These calculated values have been blurred a little, so none is exact

| Formula | Symmetry | Case | Theory | Remark | Binding energy for La_Hf⁻¹ + N_O⁺⁵ -> (La_Hf–N_O)⁺⁴ (positive means attraction) [eV] |
|---|---|---|---|---|---|
| polar orthorhombic hafnium oxide | Pca2₁, no. 29 | N at the O position paired with La at the Hf position | approximate HSE06 | La_Hf–N_O(+4) has rearranged away from the named sites; La_Hf–N_O(+4) may not be converged; the host may rearrange around N_O(+5); N_O(+5) may not be converged | 1.32 |